## NiSc6Sn (P4/mmm), (201) surface
ML-RPBE results
E_ad of O using RPBE: -3.5 eV

## Mn7V2Ni15As8 (No. 111), (1 0 0) surface
ML-r2SCAN meta-GGA results
CH3 adsorption energy using the regularized-restored SCAN (r²SCAN) functional: 0.1 eV

## LaYb2AgO4Br2 (Cccm), (010) surface
an ML model of the study of adsorption in HSE06+D4 (starting from r2SCAN's structures) results
E_ads of CO (HSE06+D4): -0.6 eV

## CuRh (P4/mmm), (112) surface
ML-RPBE results
E_ad of Cl using RPBE: -0.9 eV

## CaTa6S8 (No. 148), (11-20) surface
ML-r2SCAN meta-GGA results
H2O adsorption energy using the regularized-restored SCAN (r²SCAN) functional: -1.2 eV

## TiCo6Al5 (No. 65), (0 1 0) surface
an ML model of the study of adsorption in HSE06 (starting from r2SCAN's structures) results
HSE06 ΔE_ads(S): -2.3 eV

## Ba5Bi3 (No. 193), (10-10) surface
ML-r2SCAN meta-GGA results
E_ad of N using r²SCAN: -0.4 eV

## Cr5Ge3 (No. 140), (2 1 3) surface
ML-RPBE results
E_ad of O using RPBE: -0.8 eV

## CaMn2Re2 (I4/mmm), (111) surface
ML-r2SCAN meta-GGA results
E_ad of H using r²SCAN: -0.9 eV

## ordered Hg0.25Zn0.75O (No. 215), (1 0 0) surface
ML-r2SCAN meta-GGA results
E_ad of O using r²SCAN: 3.3 eV

## LaNbFeO5 (P-1), (1-10) surface
ML-RPBE results
E_ad of H using RPBE: 0.2 eV

## Li2Mg2Ga2Pd2Pt (No. 74), (3 0 1) surface
an ML model of the study of adsorption in HSE06+D4 (starting from r2SCAN+rVV10's structures) results
E_ads of CO (HSE06+D4): -1.1 eV

## calcium monosulfide (No. 44), (1 1 2) surface
an ML model of the study of adsorption in HSE06 (starting from r2SCAN's structures) results
HSE06 ΔE_ads(F): 0.3 eV

## SmRh2Si2 (No. 139), (1 1 2) surface
ML-RPBE results
E_ad of N using RPBE: -0.3 eV

## Hf3RhGe3 (No. 12), (2 0 -1) surface
an ML model of the study of adsorption in HSE06 (starting from r2SCAN's structures) results
HSE06 ΔE_ads(S): -2.6 eV

## TmGaAl (P-6m2), (21-31) surface
an ML model of the study of adsorption in HSE06 (starting from r2SCAN's structures) results
HSE06 ΔE_ads(S): -2.6 eV